Machine-learning estimates, not calculations

wurtzite AlN (space group P63mc), As on N's site next to S on N's site by estimated HSE06 hybrid DFT (remark: shallow levels aren't counted) -> transition level above valence band (+3/+2) 0.33 eV
β-Ga2O3 (space group C2/m), Nb on Ga's site next to interstitial F by estimated HSE06 hybrid DFT (remark: shallow levels aren't counted) -> transition level above valence band (+2/+1) 0.37 eV
4H-silicon carbide, Mn–H defect pair (Mn_{i}–H_{i}) by ML-predicted HSE06 hybrid DFT (remark: shallow levels aren't counted) -> transition level above valence band (+1/0) 1.69 eV
monoclinic hafnium dioxide (space group P21/c), O–Al defect pair (O_{Hf}–Al_{Hf}) by ML-HSE06 hybrid DFT (remark: shallow levels aren't counted) -> transition level above valence band (-2/-3) 3.53 eV